Output of a DFT surrogate for real and hypothetical materials (not simulated directly).

[ML-r²SCAN] Sr₂PdPt₃Ga₄ [P4̄m2]: reflectivity for light of wavelength 633 nm = 67 %
[ML-r²SCAN] Pt₉Ga₂In [P4/mmm]: elastic tensor component C11 = 310 GPa
[ML-r²SCAN] KSc₁₈VS₃O₃₉ [P1̄]: wavenumber of the most intense infrared band = 686 1/cm
[ML-r²SCAN] BaMo2S4(PS4)2 [P21/c]: wavenumber of the most intense infrared band = 515 1/cm
[ML-r²SCAN] TaWNi6 [Pmm2]: shear-wave speed cs = 2.8 km s⁻¹
[ML-r²SCAN+U+rVV10 shifted to the HSE06 gap] NiICl [C2/m]: birefringence (λ = 589 nm) = 0.22
[ML-r²SCAN] Mn₃Rh₂Ag [Cmmm]: luminous transmittance of a 10 nm thick film = 21 %
[ML-r²SCAN] Ag₃TaTe₄ [Pc]: E_coh = 3.4 eV per atom